Wherever a method is named below, the value is a machine-learned estimate of what it would give, not a calculation or measurement. Some random noise has been added.

For Mg at a site normally held by Si at the Pb/Si(001) interface (remark: an idealized interface), the estimated r2SCAN segregation energy (final minus initial energy as the dopant leaves the semiconductor interior for the best interface site) is -2.2 eV.
The film-substrate work of separation (including relaxation, with the impurity remaining on the surface where it is more stable) for W(110) deposited over 6.0e14 S atoms per square centimetre on rock salt-type ZrN(001) (remark: not checked against measurements), according to estimated r2SCAN, is 0.81 J/m2.
Estimated segregation energy for an interface between Pb and SiGe(110) containing the Zn_i defect (remark: an idealized interface) (estimated r2SCAN): -2.0 eV.
The predicted trapping energy (energy released when the neutral cluster binds one more neutral interstitial) for an interstitial Mo atom attached to a single NV defect in Ge (Fd-3m), using estimated HSE06, is 4.9 eV.
For the first-neighbour pair formed by the Pd-on-Sn substitution and H at a site normally held by O in litharge-type SnO, the pair binding strength (energy by which the neutral pair lies below its separate neutral constituents) at the estimated HSE06 level of theory is 1.3 eV.
We report the estimated HSE06 binding energy (drop in energy from two distant neutral defects to one neutral pair) for a complex of an extra O atom between lattice sites and an interstitial Cu atom at nearest-neighbour separation in ZrSiO4 as 2.4 eV.
Property: relaxed work of separation; system: SiC(11-20) (4H structure) coated with Sn(100), with 2/3 ML of O at the boundary (remark: not checked against measurements); estimated r2SCAN value: about 2.4 J/m2.
Here the work of adhesion (energy per area to part the interface into relaxed surfaces, leaving the impurity where the energy is lower) for an interface holding 9.4 Zr atoms per square nanometre between K(110) and calcium hexaboride-type LaB6(111) (remark: this method has passed no lab check, and failed one on pairs that react) is given by estimated r2SCAN+rVV10 as 0.7 J/m2.
Applied to a defect pair in SiGe, ordered as zinc blende (the real alloy is random) with one C atom in an interstitial position next to one In atom in place of a host Si atom, estimated HSE06 gives the pairing energy (isolated neutral defects minus neutral pair, positive if bound) as about 0.9 eV.
Based on estimated r2SCAN, the segregation energy for interstitial Zr placed at the Lu3Si5 (AlB2 type with ordered vacancies)-on-Ge(111) interface (remark: an idealized interface) is estimated at -3.59 eV.
The estimated HSE06 functional places the neutral-pair binding energy for a defect pair in MoS2 (P63/mmc) with Au at a site normally held by Mo next to one As atom in place of a host S atom at 0.6 eV.
Density functional theory with estimated HSE06 puts the interstitial trapping energy for the defect in Ge made by adding Au at an interstitial site to the vacancy-centred AlV cluster (remark: all defects neutral) at 4.6 eV.
The entry for Cu(001) on TiSi-ended Ti5Si3(0001) (Mn5Si3 structure) with 6.3 atoms/nm² of H between them (remark: this method has passed no lab check, and failed one on pairs that react) records the estimated r2SCAN+rVV10 relaxed work of separation (cost per unit area of detaching the film, with the impurity on the more favourable face) as 2.5 J/m².
Modelling Nb(110) on BaF2(110) (fluorite structure) with O at a coverage of 1/2 ML where the two meet (remark: not checked against measurements) with estimated r2SCAN, one finds that the film-substrate work of separation (including relaxation, with the impurity remaining on the surface where it is more stable) is 0.52 J/m2.
The estimated HSE06 value of the binding energy (energy released when two neutral defects form a neutral pair) for the nearest-neighbour configuration of N at a site normally held by Ge and Ru at a site normally held by Ge in SiGe, ordered as zinc blende (the real alloy is random) is about 1.5 eV.
